ML-r²SCAN predicts that NaCa₃Bi₄RuO₁₂ in R-3 has a bulk modulus of 65 GPa.
an ML model of a dielectric-dependent hybrid + spin-orbit coupling predicts that the β-(Al₀.₇₅In₀.₂₅)₂O₃/β-Al₀.₇₅In₀.₅Ga₀.₇₅O₃ heterojunction on a (010) β-In₀.₂₅Ga₁.₇₅O₃ substrate (remark: this method failed a lab check) has an electron barrier from the first layer into the second of -0.82 eV.
ML-HSE06 gives MnAl6Cu2Se9S3 in C2/c a predicted band gap of 1.90 eV.
ML-r2SCAN+U predicts that NaFeO(SeO3) in P212121 has a shear modulus of 28.8 GPa.
ML-r2SCAN+rVV10 predicts that Rb₃TlCl₆ in P2₁/c has a bulk modulus of 18.7 GPa.
ML-GW (G₀W₀@r2SCAN) gives HfC2SeSN2 in C2/m a predicted band gap of 3.55 eV.
ML-r2SCAN+rVV10 gives Na4VTe4 in P42/nmc a mean electron effective mass of 4.2 m_e.
ML-r²SCAN predicts that Y₃HfTl₃TeS₇ in P2₁/c has a mean electron effective mass of 0.65 m_e.
ML-r2SCAN+rVV10 predicts that the La₂O₂S(0001) (P-3m1)/ZrO₂(110) (Fm-3m) interface (remark: this method failed a lab check) has a work of separation of 1.82 J/m².
ML-r²SCAN predicts that VReBe₄(110) surface in F-43m has a surface energy of 3.29 J/m2.
ML-RPBE gives BaMg₃Al₈(0001) surface in P3m1 an adsorption energy of H by RPBE of -0.04 eV.
ML-r²SCAN gives the (0001) surface of Zn2Sn in P63/mmc a surface energy of 0.36 J/m2.
ML-r²SCAN predicts that YBeVO₄ in P2₁/m (remark: without LO-TO splitting) has a highest zone-center phonon frequency of 823 cm-1.
ML-r²SCAN gives the RuNb/a-HfSiO₄ interface (remark: a learned potential made the glass) a unrelaxed work of separation of 1.82 J/m².
ML-r²SCAN predicts that a neutral C vacancy in ScNb3C4 in Cmmm (C-rich) has a formation energy of 0.14 eV.
ML-HSE06 predicts that BaCu₂O₃ in Cmmm has an electronic permittivity of 4.72.
ML-PBEsol+U predicts that CrFe3Ag4Pd4O16 in P4122 (remark: without LO-TO splitting) has a highest zone-center phonon frequency of 637 cm-1.
ML-r2SCAN+rVV10 gives a neutral Ru vacancy in Ru2TiSn in P63/mmc (Ru-rich) a formation energy of 0.25 eV.
ML-r²SCAN predicts that La2CrO6 in Aea2 (remark: without LO-TO splitting) has a highest zone-center phonon frequency of 953 cm-1.
ML-r²SCAN predicts that Mg3Sc2Ru4O11 in R-3m has a plasma frequency of 1.12 eV.
ML-r²SCAN predicts that Rb₂HgF₅ in C2/c has a predicted band gap of 0.51 eV.
ML-r²SCAN predicts that Eu3Lu3Sb2O14 in C2/c has a formation energy of -3.02 eV/atom.
ML-r2SCAN+rVV10 predicts that amorphous Sn35Ge53Se12 (remark: a learned potential made the glass) has a formation energy of 0.09 eV/atom.
ML-r²SCAN gives PtGe₂B₆(10-10) surface in P6/mmm a work function of 4.83 eV.